# Properties predicted by machine learning for known or invented materials (not simulated directly)

crystal	symmetry	functional	imaginary dielectric function ε_2 (interband only) at 3 eV
rhombohedral Ta2Te2In	R3, rhombohedral	ML-r2SCAN	14.3